Formula & Functional & Remark & Result \\
\hline
amorphous As33Sb18Ge4Te38Se7 & ML-HSE06 & a learned potential made the glass & estimated Eg (without band tails) 1.39 eV \\
amorphous Ga69Cu26Y5 oxide & ML-HSE06 & a learned potential made the glass & estimated band gap including tail states 4.04 eV \\
amorphous Al58Y27Si9Ta6 oxide & ML-HSE06 & a learned potential made the glass & estimated band gap including tail states 5.35 eV \\
amorphous Si60Y34Ti6 oxynitride with 35% N & ML-r2SCAN & a learned potential made the glass & estimated band gap including tail states 2.56 eV \\
a-Ge12Te72Ga16 & ML-HSE06 & a learned potential made the glass & estimated Eg (without band tails) 1.31 eV \\
amorphous Sb25As15Se60 & ML-r2SCAN+D3 & a learned potential made the glass & estimated Eg (without band tails) 1.46 eV \\
a-As39Sb17S44 & ML-HSE06 & a learned potential made the glass & estimated Eg (without band tails) 2.12 eV \\
a-Se66Ga8Te26 & ML-r2SCAN+D3 & a learned potential made the glass & estimated Eg (without band tails) 1.09 eV \\
amorphous Si20Sb12Se36Te32 & ML-r2SCAN+D3 & a learned potential made the glass & estimated Eg (without band tails) 1.58 eV \\
a-Ge21Si13As15Se44Te7 & ML-r2SCAN+D3 & a learned potential made the glass & estimated Eg (without band tails) 1.56 eV \\
amorphous 54.1GeO2-43.9MgO-2Y2O3 (mol%) & ML-r2SCAN & a learned potential made the glass & estimated band gap including tail states 3.58 eV \\
amorphous Ge8Ga5Te87 & ML-r2SCAN+D3 & a learned potential made the glass & estimated Eg (without band tails) 0.88 eV \\
amorphous S95Mg5 oxynitride with 9% N & ML-HSE06 & a learned potential made the glass & estimated band gap including tail states 4.79 eV \\
a-As28Sb5Se67 & ML-HSE06 & a learned potential made the glass & estimated Eg (without band tails) 2.07 eV \\
amorphous S38Sb21Te21Ge20 & ML-HSE06 & a learned potential made the glass & estimated Eg (without band tails) 1.85 eV \\
a-Si0.76Ta0.24O1.568N0.368 & ML-HSE06 & a learned potential made the glass & estimated band gap including tail states 3.60 eV \\
amorphous 56Ga2O3-44Al2O3 (mol%) & ML-r2SCAN & a learned potential made the glass & estimated band gap including tail states 3.44 eV \\
a-As38Si4Se36S22 & ML-HSE06 & a learned potential made the glass & estimated Eg (without band tails) 2.40 eV \\
amorphous 27.3La2O3-43.2SiO2-16.5Al2O3-12.9MgO (mol%) & ML-HSE06 & a learned potential made the glass & estimated band gap including tail states 5.52 eV \\
amorphous Sr52Mg42Ti6 oxide & ML-HSE06 & a learned potential made the glass & estimated band gap including tail states 4.16 eV \\
a-Si0.35La0.28Sc0.23Ti0.14O1.163N0.388 & ML-r2SCAN & a learned potential made the glass & estimated band gap including tail states 2.66 eV \\
amorphous Ga55Al45 oxynitride with 18% N & ML-HSE06 & a learned potential made the glass & estimated band gap including tail states 3.67 eV \\
a-Si0.83Al0.17O1.322N0.395 & ML-HSE06 & a learned potential made the glass & estimated band gap including tail states 4.98 eV \\
a-Ga9As11Te80 & ML-r2SCAN+D3 & a learned potential made the glass & estimated Eg (without band tails) 0.89 eV \\
a-As49Ge12S39 & ML-HSE06 & a learned potential made the glass & estimated Eg (without band tails) 2.18 eV \\
amorphous 51SiO2-34SrO-15TiO2 (mol%) & ML-HSE06 & a learned potential made the glass & estimated band gap including tail states 4.67 eV \\
amorphous Sb68Y32 oxynitride with 12% N & ML-HSE06 & a learned potential made the glass & estimated band gap including tail states 3.28 eV \\
amorphous 87.6SiO2-12.4La2O3 (mol%) & ML-r2SCAN & a learned potential made the glass & estimated band gap including tail states 4.52 eV \\
amorphous Ge33Ga8Te49As10 & ML-r2SCAN+D3 & a learned potential made the glass & estimated Eg (without band tails) 1.02 eV \\
a-Sn32Ga25S43 & ML-r2SCAN+D3 & a learned potential made the glass & estimated Eg (without band tails) 1.62 eV \\
amorphous Si40Al36Ta24 oxynitride with 23% N & ML-r2SCAN & a learned potential made the glass & estimated band gap including tail states 2.82 eV \\
amorphous 85.4SiO2-4.3Y2O3-3.8Al2O3-6.5SrO (mol%) & ML-r2SCAN & a learned potential made the glass & estimated band gap including tail states 4.71 eV \\